{"formula": "trigonal Rb2LiCrBr6", "sg": "P-3m1", "xc": "ML-r²SCAN+U+rVV10", "hole mass [m_e]": 1.96}
{"formula": "Al2GeTe", "sg": "I-42d", "case": "Ag on Te's site", "xc": "ML-r²SCAN+rVV10 with HSE06 band edges", "remark": "further charges may be stable", "transition level above valence band (0/-1) [eV]": 0.47}
{"formula": "tetragonal CsAgO", "sg": "I4/mmm", "case": "substitutional N on the O site", "xc": "ML-hybrid DFT (HSE06)", "remark": "further charges may be stable", "transition level above valence band (+1/0) [eV]": 0.51}
{"formula": "InAs–Al0.375Ga0.625As0.4375Sb0.5625 heterointerface, coherently strained to (001)-oriented InP", "xc": "ML-HSE06 + SOC", "remark": "this method failed a lab check", "electron barrier from the first layer into the second [eV]": 1.04}